Q: What does ML-r²SCAN give for orthorhombic HfFeSi$_3$ (space group Amm2)?
A: The plasma frequency is 2.71 eV.

Q: What does ML-r²SCAN give for ScHfGe (space group I4/mmm)?
A: The plasma frequency is 3.16 eV.

Task: estimate the ML-r²SCAN result for orthorhombic Sc$_6$BiSbSN$_5$ (space group Amm2).
Answer: plasma energy in r2SCAN 3.87 eV

Task: estimate the ML-r²SCAN+rVV10, from the Fermi surface result for Y6CSe2 (space group P21/c).
Answer: mean plasma frequency 1.51 eV

Task: estimate the ML-r²SCAN result for La3Fe10Si3 (space group P21/m).
Answer: plasma frequency 1.87 eV

Task: estimate the ML-r²SCAN result for tetragonal In$_2$AsPd$_4$Pt$_4$ (space group I-42d).
Answer: plasma frequency 3.48 eV

Q: What does ML-r²SCAN+rVV10 give for monoclinic AuWSe$_3$ (space group C2/m)?
A: The plasma frequency is 1.73 eV.

Task: estimate the ML-r²SCAN result for Ta4CrRu3 (space group P4/mmm).
Answer: plasma frequency 4.17 eV

Q: What does ML-r²SCAN give for rhombohedral Y$_2$MgRh$_5$B$_2$ (space group R3m)?
A: The plasma frequency is 3.42 eV.

Task: estimate the ML-r²SCAN result for hexagonal Ti$_2$AlPd$_5$ (space group P-62m).
Answer: plasma frequency 2.66 eV

Task: estimate the ML-r²SCAN result for orthorhombic SrCuP$_2$ (space group Cmcm).
Answer: plasma frequency 5.39 eV

Task: estimate the ML-r²SCAN result for monoclinic CaY$_3$Fe$_{15}$Pt$_{11}$ (space group Pm).
Answer: plasma frequency 3.06 eV